Estimated by a model fitted to DFT

Crystal, Symmetry, Case, Functional, Remark, Result
zinc-blende GaSb, -, complex of a Se_Sb substitution and a Cu atom at an interstitial site, ML-estimated HSE06, -, binding energy of the pair in charge state +2 -0.18 eV
anatase TiO2, -, complex of a Sr atom occupying a Ti site and a V_O vacancy, ML-predicted HSE06, shallow levels aren't counted, ε(+2/0) above the valence band maximum 1.21 eV
monoclinic HfO2, -, nearest-neighbour pair of a single Zr atom replacing Hf and an interstitial Fe atom, estimated HSE06, -, E_B (neutral) 0.08 eV
rhombohedral LaAlO3, -, Ge_Al-Co_i pair, ML-estimated HSE06, -, binding energy for E_F pinned at the valence band's top -0.45 eV
hexagonal La2O3, P-3m1, Te_O-H_i pair, ML-HSE06, -, charge-conserving binding energy for Te_O(+4) + H_i(+1) → Te_O–H_i(+5) -0.12 eV
tetragonal ZrO2, -, interstitially diffusing Be with charge +2, ML-r2SCAN, -, migration energy 1.13 eV
diamond (C), -, single Be interstitial with a single Co interstitial as its nearest neighbour, surrogate HSE06, -, defect-pair binding energy for Be_i(+1) + Co_i(+1) → Be_i–Co_i(+2) -0.82 eV
AlN, P63mc, "+1 state of mobile interstitial Cr, wurtzite", ML-estimated r2SCAN, -, long-range migration barrier 2.14 eV